C2S3SbSc6 [C2/m]
functional: ML-r2SCAN meta-GGA
plasma energy: 2.91 eV

DyFe5Ta4 [P2]
functional: ML-r2SCAN meta-GGA
formation energy: 0.02 eV/atom